Surrogate-model predictions for possibly hypothetical materials

When C vacancy hopping in CO₆Si₂ in R3̄, No. 148 (ion charge: 2, path: the easiest) is calculated with ML-HSE06 on a learned potential's paths, the migration barrier is 2.04 eV.

We ran ML-HSE06 on a learned potential's paths on Sᵢ migration in Er₃S₆Sm in P2₁/m, No. 11 (path: the easiest) and found that its migration barrier is 0.54 eV.

We ran ML-HSE06 on a learned potential's paths on Al migration by the vacancy mechanism in AlGaO3 in Pnma (charge: 3, path: the easiest) and found that its migration barrier is 2.20 eV.

We ran ML-HSE06 on a learned potential's paths on Seᵢ migration in Mg₄SeTe₃ in P4̄3m, No. 215 (path: the easiest) and found that its migration barrier is 0.63 eV.

When Inᵢ migration in In₂O₅Ta in Immm, No. 71 (path: the easiest) is calculated with ML-r²SCAN on a learned potential's paths, the migration barrier is 0.64 eV.

When Caᵢ migration in Ca₃Hf₂O₇ in Ccce, No. 68 (ion charge: 2, path: the easiest) is calculated with ML-r²SCAN on a learned potential's paths, the migration barrier is 1.13 eV.

We ran ML-r²SCAN on a learned potential's paths on Te vacancy hopping in Mn₂Te₁₂Ti₃Zn₄ in R3̄m, No. 166 (path: the easiest) and found that its migration barrier is 1.04 eV.

When Al migration by the interstitial mechanism in Al2CdNi9O14 in P-1 (charge: 2, path: the easiest) is calculated with ML-HSE06 on a learned potential's paths, the migration barrier is 1.34 eV.

We ran ML-r²SCAN on a learned potential's paths on Feᵢ migration in Co₂Fe₅Ni in I4/mmm, No. 139 (path: the easiest) and found that its migration barrier is 0.29 eV.

We ran ML-HSE06 on a learned potential's paths on Alᵢ migration in Al₄CdSSb₄ in R3m, No. 160 (ion charge: 2, path: the easiest) and found that its migration barrier is 0.80 eV.

We ran ML-r²SCAN on a learned potential's paths on Ru vacancy hopping in MnRu₃ in Pm3̄m, No. 221 (path: the easiest) and found that its migration barrier is 1.59 eV.

We ran ML-r²SCAN on a learned potential's paths on Ta migration by the vacancy mechanism in Ca4Ta2O9 in P63/m (charge: 2, path: the easiest) and found that its migration barrier is 2.43 eV.

When Cd vacancy hopping in B1 cadmium(II) selenide (ion charge: 2, path: the easiest) is calculated with ML-r²SCAN on a learned potential's paths, the migration barrier is 0.77 eV.

We ran ML-r²SCAN on a learned potential's paths on Zr vacancy hopping in zirconium in P4₂/mnm, No. 136 (path: the easiest) and found that its migration barrier is 0.43 eV.

When vanadium vacancy hopping in Fe₇Ge₁₁In₇V₁₄ in Pmc2₁, No. 26 (path: the easiest) is calculated with ML-r²SCAN on a learned potential's paths, the migration barrier is 1.65 eV.

When Mg migration by the interstitial mechanism in Mg3U3Cu23Se31 in P21/m (charge: 2, path: the easiest) is calculated with ML-HSE06 on a learned potential's paths, the migration barrier is 0.67 eV.

We ran ML-r²SCAN on a learned potential's paths on In migration by the vacancy mechanism in ThIn9Rh3 in C2/m (path: the easiest) and found that its migration barrier is 0.48 eV.

When Zn migration by the interstitial mechanism in Rh2PdZn4 in P1 (path: the easiest) is calculated with ML-r²SCAN on a learned potential's paths, the migration barrier is 0.37 eV.

We ran ML-HSE06 on a learned potential's paths on Cr vacancy hopping in CrMnS₄ in Pm, No. 6 (ion charge: 3, path: the easiest) and found that its migration barrier is 1.72 eV.

We ran ML-r²SCAN on a learned potential's paths on Iᵢ migration in aurous iodide in P2₁3, No. 198 (path: the easiest) and found that its migration barrier is 0.18 eV.

When Sc vacancy hopping in LaN₂Sc in Pmc2₁, No. 26 (ion charge: 3, path: the easiest) is calculated with ML-r²SCAN on a learned potential's paths, the migration barrier is 1.94 eV.

When Mg vacancy hopping in AuInMgS₂ in P2₁/m, No. 11 (path: the easiest) is calculated with ML-r²SCAN+rVV10 on a learned potential's paths, the migration barrier is 1.16 eV.

When Zn migration by the vacancy mechanism in Sr2ZnO3 in C2/c (charge: 2, path: the easiest) is calculated with ML-r²SCAN on a learned potential's paths, the migration barrier is 3.04 eV.

When O migration by the vacancy mechanism in C2H7NO2S in P21/c (charge: -2, path: the easiest) is calculated with ML-r²SCAN on a learned potential's paths, the migration barrier is 0.95 eV.

When O vacancy hopping in Ag₂HfO₅Si in P4/nmm, No. 129 (ion charge: -2, path: the easiest) is calculated with ML-HSE06 on a learned potential's paths, the migration barrier is 0.57 eV.

When Ptᵢ migration in Cu₂K₂Pt₃S₈ in C2/m, No. 12 (ion charge: 1, path: the easiest) is calculated with ML-HSE06 on a learned potential's paths, the migration barrier is 0.99 eV.

When C vacancy hopping in AlC₄Sc₃ in Pm3̄m, No. 221 (path: the easiest) is calculated with ML-r²SCAN on a learned potential's paths, the migration barrier is 1.65 eV.

When Baᵢ migration in barium aluminum oxide in P2₁, No. 4 (ion charge: 2, path: the easiest) is calculated with ML-r²SCAN on a learned potential's paths, the migration barrier is 1.22 eV.

We ran ML-HSE06 on a learned potential's paths on Znᵢ migration in SeTe₃Zn₄ in P4̄3m, No. 215 (ion charge: 2, path: the easiest) and found that its migration barrier is 0.52 eV.

When Ag migration by the interstitial mechanism in AgMnHF6 in P1 (charge: 2, path: the easiest) is calculated with ML-r²SCAN on a learned potential's paths, the migration barrier is 0.19 eV.

We ran ML-r²SCAN on a learned potential's paths on N vacancy hopping in Mn₁₂N₇Zr₂ in P6̄, No. 174 (path: the easiest) and found that its migration barrier is 1.54 eV.

We ran ML-r²SCAN on a learned potential's paths on F migration by the vacancy mechanism in Ni2(AsO4)F in C2/c (charge: -1, path: the easiest) and found that its migration barrier is 1.09 eV.